Hf₂TiFe₄Ge₄ (Immm)
functional: ML-r2SCAN meta-GGA
Debye temperature θ_D: 395 K

CrScSeS (R3m)
functional: ML-r2SCAN meta-GGA
R(633 nm): 29.3 %